Learned estimates of DFT results for possibly hypothetical materials:

When monoclinic PdZr2Te4 [C2/m] is calculated with ML-r2SCAN+rVV10, the cohesion energy calculated with SO coupling is 4.5 eV atom⁻¹.
When orthorhombic Ag3TaTe3Se [Cmc2_1] is calculated with ML-r2SCAN+rVV10, the cohesion energy calculated with SO coupling is 3.6 eV atom⁻¹.
We ran ML-r2SCAN on tetragonal GaSiAg2SnAu5 [I4/mmm] and found that its cohesion energy calculated with SO coupling is 3.4 eV atom⁻¹.
We ran ML-r2SCAN on Cu2SiSb2Pd20 [P3m1] and found that its cohesion energy calculated with SO coupling is 4.2 eV atom⁻¹.